Output of a DFT surrogate (not simulated directly).

Crystal	Space group	Functional	Remark	Result
Pd5AuAl6	Cmmm	ML-DFT (r2SCAN)	probably metallic, and in good metals electrons carry most of the heat	amorphous limit of the lattice thermal conductivity 0.97 W/(m·K)
TbCo3Al9	C2/m	ML-DFT (r2SCAN)	4f moments left out	ferromagnetic stabilization energy relative to the lowest competing magnetic order 0 meV per magnetic atom